Estimates for ideal, clean interfaces

At the ML-predicted r2SCAN+rVV10 level, V2C(110) with a TiAl3(101) overlayer shows a work of separation W_sep of 4.66 J/m².

According to ML-predicted r2SCAN+rVV10, Th2N2Te(101) with a CaMg2Sb2(0001) overlayer has a work of separation W_sep of 0.94 J/m².

At the ML-predicted r2SCAN+rVV10 level, Nb2O5(111) with an Y4C5(110) overlayer (remark: this method failed a lab check: work of separation) shows a work of separation W_sep of 2.26 J/m².

At the ML-predicted r2SCAN+rVV10 level, Fm-3m TbTe(100) on Pmc21 InGaN2(110) [wurtzite (10-10)] (remark: this method failed a lab check: work of separation) shows a work of separation W_sep of 1.44 J/m².

At the ML-predicted r2SCAN+rVV10 level, Ti2AlC(0001) with a Sn(100) overlayer shows a work of separation W_sep of 3.36 J/m².

According to ML-predicted r2SCAN+rVV10, Fd-3m YIr2(111) on Pm-3m YbIn(100) has a work of separation W_sep of 3.1 J/m².

At the ML-predicted r2SCAN+rVV10 level, hexagonal BN(0001) with a SrMg2Bi2(10-11) overlayer shows a work of separation W_sep of 0.29 J/m².

At the ML-predicted r2SCAN+rVV10 level, the Be(0001)–SrO(001) (rock salt type) interface (remark: this method failed a lab check: a work of adhesion's change between two substrates) shows a work of separation W_sep of 0.75 J/m².

According to ML-predicted r2SCAN+rVV10, the In(101)–MgGa2O4(001) (spinel type) interface (remark: this method failed a lab check: a work of adhesion's change between two substrates) has a work of separation W_sep of 0.48 J/m².

At the ML-predicted r2SCAN+rVV10 level, Pd4Se(001) with an Ir(111) overlayer shows a work of separation W_sep of 3.78 J/m².

According to ML-predicted r2SCAN+rVV10, P-3m1 SiTe2(01-11) on Pm-3m TlBr(110) (remark: this method failed a lab check: work of separation) has a work of separation W_sep of 0.22 J/m².

At the ML-predicted r2SCAN+rVV10 level, TiGa3(001) with a ScAl3(100) overlayer shows a work of separation W_sep of 2.94 J/m².

According to ML-predicted r2SCAN+rVV10, TbAs(100) with a Cu3Ge(001) overlayer has a work of separation W_sep of 1.51 J/m².

At the ML-predicted r2SCAN+rVV10 level, NbSb2(10-1) with a Tm(0001) overlayer shows a work of separation W_sep of 2.55 J/m².

At the ML-predicted r2SCAN+rVV10 level, TaMoN(001) with a LiGa(111) overlayer shows a work of separation W_sep of 1.34 J/m².

At the ML-predicted r2SCAN+rVV10 level, Fd-3m LaRu2(111) on P42/mnm V8N(100) shows a work of separation W_sep of 3.41 J/m².